Properties predicted by machine learning for real and hypothetical materials:

Ca₂SnAs₂ (P4/mbm) was studied in ML-r2SCAN+rVV10, quasi-harmonic to first order, where its r²SCAN orientation-averaged coefficient of linear thermal expansion at room temperature equals 18.1 ppm/K.